Surrogate-model predictions

HgPo(100) covered by Hf3Si2(100) was studied in ML-predicted r2SCAN+rVV10, where its interfacial work of separation equals 2.27 J/m^2. BaF2(111) covered by Na(110) was studied in ML-predicted r2SCAN+rVV10 (remark: this method failed a lab check: work of separation), where its interfacial work of separation equals 0.27 J/m^2. Lu(10-10) covered by NbPd3(112) was studied in ML-predicted r2SCAN+rVV10, where its interfacial work of separation equals 3.75 J/m^2. Within ML-predicted r2SCAN+rVV10, InTe(100) covered by Ta(110) is found to have an interfacial work of separation of 2.43 J/m^2. ZrRu(110) covered by VN(100) was studied in ML-predicted r2SCAN+rVV10, where its interfacial work of separation equals 2.83 J/m^2. Within ML-predicted r2SCAN+rVV10, MgWO4(110) covered by InF3(10-14) is found to have an interfacial work of separation of 1.98 J/m^2. Within ML-predicted r2SCAN+rVV10, Pt2Te3(0001) covered by BaNb4O6(001) is found to have an interfacial work of separation of 0.72 J/m^2. Y2C(0001) covered by LuPd(111) was studied in ML-predicted r2SCAN+rVV10, where its interfacial work of separation equals 2.36 J/m^2. SrMg2As2(0001) covered by TiW(111) [bcc (111)] was studied in ML-predicted r2SCAN+rVV10 (remark: this method failed a lab check: work of separation), where its interfacial work of separation equals 2.75 J/m^2. Fd-3m C(100) on Fm-3m Cs2PtCl6(100) was studied in ML-predicted r2SCAN+rVV10, where its interfacial work of separation equals 0.21 J/m^2. KLaTe2(10-14) covered by V3Si(110) was studied in ML-predicted r2SCAN+rVV10 (remark: this method failed a lab check: work of separation), where its interfacial work of separation equals 1.34 J/m^2. Within ML-predicted r2SCAN+rVV10, P4/nmm LaOF(100) on Pnma Sb2Se3(100) is found to have an interfacial work of separation of 0.43 J/m^2. CaNb2O4(100) covered by ScSb(100) was studied in ML-predicted r2SCAN+rVV10 (remark: this method failed a lab check: work of separation), where its interfacial work of separation equals 1.19 J/m^2. Within ML-predicted r2SCAN+rVV10, Rb2PtC2(10-10) covered by Mo(111) (remark: this method failed a lab check: work of separation) is found to have an interfacial work of separation of 0.59 J/m^2. Pd2Si(11-21) covered by FePt(101) was studied in ML-predicted r2SCAN+rVV10, where its interfacial work of separation equals 3.46 J/m^2. Within ML-predicted r2SCAN+rVV10, Zr5Al3C(10-10) covered by PtSb(10-10) is found to have an interfacial work of separation of 2.98 J/m^2. BiI3(01-12) covered by Au(111) was studied in ML-predicted r2SCAN+rVV10 (remark: this method failed a lab check: work of separation), where its interfacial work of separation equals 0.57 J/m^2. the ZrN(001)–Ce(111) interface was studied in ML-predicted r2SCAN+rVV10 (remark: this method has passed no lab check, and failed one on pairs that react), where its interfacial work of separation equals 2.39 J/m^2. Within ML-predicted r2SCAN+rVV10, P63/mcm Sc5Ge3(0001) on P-3m1 BaMg2P2(0001) (remark: this method failed a lab check: work of separation) is found to have an interfacial work of separation of 1.93 J/m^2. Fm-3m TbTe(100) on Fm-3m PrH2(110) was studied in ML-predicted r2SCAN+rVV10, where its interfacial work of separation equals 1.04 J/m^2. Ba3As2O8(01-12) covered by CdCN2(11-20) was studied in ML-predicted r2SCAN+rVV10, where its interfacial work of separation equals 1.04 J/m^2. Nd2O3(01-11) covered by YZn(110) was studied in ML-predicted r2SCAN+rVV10 (remark: this method failed a lab check: work of separation), where its interfacial work of separation equals 1.47 J/m^2. Within ML-predicted r2SCAN+rVV10, Al(110) covered by ZrSi2(010) is found to have an interfacial work of separation of 2.31 J/m^2. CdTe(111)B covered by PrHg(111) was studied in ML-predicted r2SCAN+rVV10 (remark: this method failed a lab check: work of separation), where its interfacial work of separation equals 1.77 J/m^2. Within ML-predicted r2SCAN+rVV10, SrSnO3(010) covered by Ba2MgWO6(100) is found to have an interfacial work of separation of 2.82 J/m^2. CuAu(101) covered by Mg(0001) was studied in ML-predicted r2SCAN+rVV10, where its interfacial work of separation equals 2.36 J/m^2. Cu2HgSiS4(010) covered by GdNbO4(110) was studied in ML-predicted r2SCAN+rVV10, where its interfacial work of separation equals 0.58 J/m^2. Within ML-predicted r2SCAN+rVV10, Bi4Ge3O12(100) covered by TiIr3(100) (remark: this method failed a lab check: work of separation) is found to have an interfacial work of separation of 2.08 J/m^2. Within ML-predicted r2SCAN+rVV10, P-3m1 La2O2S(01-11) on I4/mmm Tb2O2Te(101) is found to have an interfacial work of separation of 0.87 J/m^2. CoGa(110) covered by NbB(010) was studied in ML-predicted r2SCAN+rVV10, where its interfacial work of separation equals 4.12 J/m^2. monoclinic HfZrO4(001) [ferroelectric hafnia (100)] covered by HgIn(01-12) was studied in ML-predicted r2SCAN+rVV10 (remark: this method failed a lab check: work of separation), where its interfacial work of separation equals 0.62 J/m^2. Te(10-10) covered by HfN(100) was studied in ML-predicted r2SCAN+rVV10 (remark: this method failed a lab check: work of separation), where its interfacial work of separation equals 1.64 J/m^2.